Output of a DFT surrogate for known or invented materials:

Al2SnTe in No. 115 by ML-r²SCAN+rVV10 -> B/G 1.9
Tl4CdV5O15Br in No. 75 by ML-r²SCAN -> B/G 2.1
Zr6MnSb2 in P-62m by ML-r²SCAN -> B/G 1.8
Hg3Al2S6 in R3 by ML-r²SCAN -> B/G 2.4
NbRh4Pd4 in No. 139 by ML-r²SCAN -> B/G 2.2
K2ZrSi2O7 in P21 by ML-r²SCAN -> B/G 1.6
Na2Ba6Si2V2O17 in P63/mmc by ML-r²SCAN -> B/G 2.0
Ca2Ni5Si8O22(OH)2 in No. 12 by ML-r²SCAN -> B/G 1.7
Sc2HfVBi4 in No. 10 by ML-r²SCAN -> B/G 1.8
ZrNiIrGa in I-4m2 by ML-r²SCAN -> B/G 4.0
CuGdRuO6 in No. 102 by ML-r²SCAN+U -> B/G 2.6
CsGdSeS in No. 186 by ML-r²SCAN+rVV10 -> B/G 1.7
HfTa3N4 in No. 221 by ML-r²SCAN -> B/G 2.5
In2PtCu in No. 11 by ML-r²SCAN -> B/G 3.5
MgTi2Sn6SbRu3 in No. 129 by ML-r²SCAN -> B/G 2.1
Sr4Mn3Ag12As8 in No. 136 by ML-r²SCAN -> B/G 2.3
Fe2Co2BeAs2 in I4/m by ML-r²SCAN -> B/G 2.1
CaMg(SO4)2 in No. 164 by ML-r²SCAN -> B/G 1.9
Ti2Mn3In2 in No. 166 by ML-r²SCAN -> B/G 1.7
Pt2HfSn in No. 123 by ML-r²SCAN -> B/G 5.1
SbTe3 in No. 187 by ML-r²SCAN+rVV10 -> B/G 5.1
Ti6MgSn2 in No. 189 by ML-r²SCAN -> B/G 2.0
MgSc2Zn2CuRu2 in No. 166 by ML-r²SCAN -> B/G 3.1
KLaH2As2O8 in No. 15 by ML-r²SCAN -> B/G 2.1